HfNi2Ga in contact with In2AsP(001) | ML-r2SCAN with HSE06 band edges (remark: this method failed a lab check) | electron barrier: -0.1 eV
ZrCu5 in contact with InAlP2(110) | ML-r2SCAN with HSE06 band edges (remark: this method failed a lab check) | electron barrier: 0.9 eV
Hf2Pd in contact with silicon(001), with interfacial Al | ML-r2SCAN with HSE06 band edges (remark: this method failed a lab check) | electron barrier: 0.3 eV
ScPd in contact with N-terminated diamond(110) | ML-r2SCAN with HSE06 band edges (remark: this method failed a lab check) | electron barrier: 2.6 eV